Estimated by a model fitted to DFT

monoclinic Ga2O3, I on O's site next to interstitial Na / ML-estimated HSE06 / binding energy of the +3 complex -0.5 eV
ZB GaAs, In atom occupying a Ga site next to interstitial Mn / ML-estimated HSE06 / charge-conserving binding energy for In_Ga(0) + Mn_i(+1) → In_Ga–Mn_i(+1) 0.11 eV
CuAu-I ordered InGaAs2 (space group P-4m2), N on the As site next to P replacing a Ga atom, an ordered alloy / surrogate HSE06 / binding energy associated with N_As(0) + P_Ga(0) → N_As–P_Ga(0) 0.69 eV
rhombohedral LaAlO3, Cd on La's site next to Sr on La's site / ML-estimated HSE06 / energy released by the reaction Cd_La(-1) + Sr_La(-1) → Cd_La–Sr_La(-2) -0.06 eV
c-silicon, substitutional B complexed with substitutional vanadium / estimated HSE06 / pairing energy (neutral pair from neutral constituents, positive if bound) 1.11 eV
zinc-blende GaSb (space group F-43m), Cl_i interstitial beside Si substituting for Sb / surrogate HSE06 / complex binding energy for total charge -2 -0.04 eV
hafnon (HfSiO4), complex of a molybdenum atom occupying a hafnium site and nickel in place of one silicon atom / ML-estimated HSE06 / energy lowering upon pairing, Mo_Hf(0) + Ni_Si(-2) → Mo_Hf–Ni_Si(-2) 0.5 eV
wurtzite AlN, P_Al substitutional defect and one Be atom in an interstitial position on neighbouring sites / ML-predicted HSE06 / pair binding energy (P_Al(+1) + Be_i(0) → P_Al–Be_i(+1)) 2 eV
cubic Y2O3 (space group Ia-3), substitutional Zr on the Y sublattice next to an extra, interstitial C atom / surrogate HSE06 / Fermi-level-dependent binding energy at the conduction band's bottom 0.46 eV
α-quartz GeO2 (space group P3121), nearest-neighbour pair of the N_i defect and Mo at a site normally held by Ge / ML-HSE06 / charge-neutral pair binding energy 2.01 eV
hexagonal La2O3, single Y atom replacing La and C on the La sublattice side by side / estimated HSE06 / binding energy (positive if they attract) (C_La(-5) + Y_La(0) → C_La–Y_La(-5)) 0.28 eV
rutile TiO2, rhenium on the titanium site paired with a missing titanium atom / surrogate HSE06 / neutral binding energy 4.44 eV
zinc-blende ZnS, one Ga atom in place of a host Zn atom as a nearest neighbour of Zn at an interstitial site / ML-HSE06 / binding energy evaluated at the valence band's top -0.86 eV
Cu2O (space group Pn-3m), N at a site normally held by O directly beside the Te_O substitutional defect / estimated HSE06 / binding energy (positive if they attract) (N_O(0) + Te_O(+1) → N_O–Te_O(+1)) 1.19 eV
HfZrO4 (space group Pc), sodium at a zirconium site paired with a vacant oxygen site, an ordered alloy / surrogate HSE06 / binding energy (positive if they attract) (Na_Zr(-3) + v_O(0) → Na_Zr–v_O(-3)) 0.22 eV
α-Al2O3, nearest-neighbor pair of a Zr atom occupying an Al site and a Br_O substitution / surrogate HSE06 / binding energy (attraction positive) for Br_O(-1) + Zr_Al(0) → Br_O–Zr_Al(-1) 1.56 eV
B4 ZnO, one Sb atom in place of a host Zn atom in the first coordination shell of the Ag_Zn substitutional defect / surrogate HSE06 / binding energy when E_F lies at the valence band's top 0.06 eV
3C-SiC, first-neighbour pair formed by the Ni_i defect and one Sn atom in place of a host Si atom / surrogate HSE06 / binding energy (positive if they attract) (Sn_Si(0) + Ni_i(0) → Sn_Si–Ni_i(0)) 0.09 eV
ceria (CeO2) (space group Fm-3m), complex of Sc on the Ce site and Sn on the Ce site / ML-predicted HSE06 / binding energy in the neutral charge state 0.37 eV
zinc-blende CdTe, nearest-neighbor pair of P at a Cd site and substitutional As on the Cd sublattice / estimated HSE06 / binding energy of the neutral pair 0.78 eV
monoclinic HfO2 (space group P21/c), complex of nitrogen replacing an oxygen atom and a rhenium atom occupying a hafnium site / estimated HSE06 / pair binding energy (N_O(+3) + Re_Hf(+3) → N_O–Re_Hf(+6)) -1.55 eV
crystalline InGaZnO4, with Ga and Zn ordered in rows, rhenium atom occupying an indium site beside a Mg_Ga substitution / ML-HSE06 / neutral-state association energy 2.89 eV
alpha-SnO, complex of Si on the O sublattice and a single Al atom replacing Sn at nearest-neighbour separation / ML-estimated HSE06 / binding energy associated with Al_Sn(+1) + Si_O(+4) → Al_Sn–Si_O(+5) 1.56 eV
ZnTe (space group F-43m), N atom occupying a Te site next to Ti at a Zn site / ML-HSE06 / binding energy (positive if they attract) (between neutral defects) 1.51 eV